Neural-network predictions for real and hypothetical materials:

ML-r²SCAN gives a neutral vacancy on the scandium sublattice (V<sub>Sc</sub>) in AgPd<sub>6</sub>Sc<sub>4</sub> (P-6m2, hexagonal) (Sc-rich) a formation energy of 2.8 eV.
ML-r²SCAN gives a neutral vacancy on the gallium sublattice (V<sub>Ga</sub>) in GaB<sub>3</sub>N<sub>4</sub> (P-43m, cubic) (Ga-rich) a formation energy of 6.6 eV.